Values estimated by a neural network for real and hypothetical materials (not simulated directly).

formula & symmetry & method & result \\
\hline
monoclinic Sb3 Se4 & No. 12 & ML-r2SCAN+D4 & formation energy from the elements -0.2 eV atom⁻¹ \\
tetragonal K3 Lu1 Nb2 O8 & No. 88 & ML-hybrid DFT (HSE06) & estimated band gap Eg 5.9 eV \\